Rough figures, taken from calculations and perturbed at random

monoclinic HfO$_2$, $\mathrm{W_{Hf}}$-$\mathrm{S_{O}}$ pair by approximate HSE (remark: a level of S_O–W_Hf may be missing) => pairing energy for ($\mathrm{S_{O}}$-$\mathrm{W_{Hf}}$)$^{2+}$ formed from $\mathrm{S_{O}}^{0}$ + $\mathrm{W_{Hf}}^{2+}$ (isolated defects minus complex) 0.22 eV